Estimates, from a fitted model

Each compound, then its ML-estimated thermal conductivity [W/(m K)]
CaFe4P12: 9.2
Tb0.3La0.7Co2As2: 10.2
In3 La2 Rb5 Se10: 0.68
As2 S1 Te2: 1.03
BaIn2GeS6 (R3): 0.84
Ho1 In2 Ni2: 28.6
Al5 In3 O12: 8.9
Pt17 Te15: 32.6
Ge3ICl6Br: 0.69
Cs2 Ni1 Se2: 0.82
TlO: 1.95
Ag1 As4 Rb3 Se8: 0.51
K1 Sb1 Te2: 0.80
Sb1 Si1 Y1: 15.9
Ba3Au4Sb4: 1.46
Dy1 Na1 Se2: 2.61
Cs1 O3 Ta1: 3.24
Lu2 Se7 Sn2: 0.92
K1.85Rb0.15TiS3: 1.19
Lu5 O12 Yb3: 4.82
AgCr1.75Sn0.25Te4: 1.50
B3 Ba1 Sb5 Zn2: 3.73
Fe1 K1 Mg1: 12.9
Ho3Al5O12: 9.3
Cd3 Ir1: 18.9
Ga1 N2 Pr1: 5.4
BaGeS3: 1.07
As1 Sr1 (Pbca): 1.88